Properties predicted by machine learning for real and hypothetical materials (not simulated directly)

KPdPS4 (P42/mnm) | ML-r²SCAN+rVV10 | hole mass: 2.74 m_0
NaCuCl₃ (No. 136) | ML-r2SCAN meta-GGA | hole mass: 4.2 m_0
Hf6O11(OH)2 (C2/m) | ML-r2SCAN meta-GGA | hole mass: 5.4 m_0
TmRhTe (No. 216) | ML-r²SCAN+rVV10 | hole mass: 0.236 m_0
LaCu₂(P₂O₇)₂ (No. 9) | ML-r2SCAN meta-GGA | hole mass: 9.5 m_0
YSc3Hf5Ge8Se24 (Cm) | ML-r2SCAN meta-GGA | hole mass: 0.70 m_0
Sr₅Pd₂O₉ (No. 150) | ML-r2SCAN meta-GGA | hole mass: 6.4 m_0
ZnCa3Se4 (P4/mmm) | ML-r²SCAN+rVV10 | hole mass: 0.70 m_0